Estimated by a model fitted to DFT

| crystal | symmetry | system | theory | remark | result |
|---|---|---|---|---|---|
| Si | Fd-3m | C migration by the interstitial mechanism, diamond-cubic, charge +2 | estimated HSE06 | - | migration enthalpy 0.83 eV |
| zinc-blende GaP | - | interstitially diffusing Ge with charge 0 | estimated HSE06 | - | migration barrier 0.84 eV |
| zinc-blende InP | F-43m | single N atom replacing P and K occupying one In site on neighbouring sites | ML-estimated HSE06 | shallow levels aren't counted | transition level above valence band (-1/-2) 0.61 eV |
| theta-Al2O3 | C2/m | S_O-Si_O pair | surrogate HSE06 | shallow levels aren't counted | thermodynamic charge transition level (0/-1) from the valence band 4.45 eV |
| hexagonal GeO2 | - | Zn at a site normally held by Ge and the Li_i defect on neighbouring sites | ML-predicted HSE06 | shallow levels aren't counted | ε(+1/0) referenced to the valence band edge 1.19 eV |
| silicon carbide | P63mc, hexagonal | vacancy-mediated vanadium diffusion on the carbon sublattice, 4H, -2 charge state | estimated r2SCAN | - | migration barrier 3.82 eV |
| Si3N4 | P63/m | migration of interstitial C, β-phase, charge 0 | ML-predicted HSE06 | - | energy barrier for diffusion (excluding formation) 1.18 eV |
| wurtzite BeO | - | complex of Si substituting for Be and interstitial Ni | ML-predicted HSE06 | shallow levels aren't counted | location of ε(-3/-4) above the valence band edge 9.06 eV |
| Y2O3 | - | Al_int in the -1 charge state, bixbyite | ML-predicted r2SCAN | - | migration barrier 1.31 eV |
| cubic Sc2O3 | Ia-3 | arsenic replacing a scandium atom paired with niobium substituting for scandium | estimated HSE06 | - | binding energy (Fermi level at mid-gap) 0.47 eV |
| TaN | P-6m2 | lithium hopping via vacancies, WC-type, on N's site, paired with a vacancy of N | ML-predicted r2SCAN | - | energy barrier for diffusion (excluding formation) 4.49 eV |
| zinc-blende GaAs | F-43m | one W atom in place of a host Ga atom next to the Ge_Ga substitutional defect | ML-estimated HSE06 | shallow levels aren't counted | ε(+3/+2) above the valence band maximum 0.11 eV |
| ZnTe | F-43m | Ag in interstitial configuration, q = +2, zinc-blende | estimated HSE06 | - | migration barrier 0.45 eV |
| monoclinic HfO2 | - | In on Hf's site next to interstitial O | surrogate HSE06 | - | E_B (neutral) 0.9 eV |
| bulk 2H-WSe2 | - | Ti_W-K_i pair | ML-estimated HSE06 | shallow levels aren't counted | transition level below conduction band (0/-1) 1.14 eV |
| alpha-quartz SiO2 | - | Fe on Si's site next to Y on Si's site | surrogate HSE06 | shallow levels aren't counted | +2/+1 level relative to the VBM 0.19 eV |